# Output of a DFT surrogate for real and hypothetical materials (not simulated directly)

intermetallic HfPt2(010) (Cmcm) | ML-RPBE | Ead of N using RPBE 0.48 eV
Ce5Pt2Ag3In3Sn2 (C2) | ML-r2SCAN+rVV10 | bulk modulus 75 GPa